These calculated values have been blurred a little, so none is exact

We ran approximate HSE06 on Sr on Hf moving with a neighbouring V_Hf in the -6 charge state in polar orthorhombic HfO2 and found that its migration enthalpy (along [0 0 1]) is 2.9 eV.

When N hopping via vacancies in AlAs [F-43m] (zinc-blende, on As's site, paired with a vacancy of As, charge +1) is calculated with approximate r2SCAN, the migration barrier (in all three dimensions) is 3.45 eV.

When vacancy-mediated As_Si (V_Si partner) in charge state -2 in 4H-SiC (unpaired electrons: 1) is calculated with approximate HSE06, the migration barrier (within the (0 0 1) plane) is 2.98 eV.